Properties predicted by machine learning (not first-principles results)

crystal & symmetry & system & theory & surface energy γ [J/m2] \\
\hline
Ag5Al3BaGa7Ir & C2/m, #12 & (131) slab & ML-r2SCAN & 0.81 \\
Hg3S8Si2Zn & C2/c, #15 & (101) slab & ML-r2SCAN+rVV10 & 0.40 \\
CsNaSb2Se4 & P1, #1 & (10-2) slab & ML-r2SCAN+rVV10 & 0.24 \\
CrLa2O7Sb & Imma, #74 & (110) slab & ML-r2SCAN+U & 1.29 \\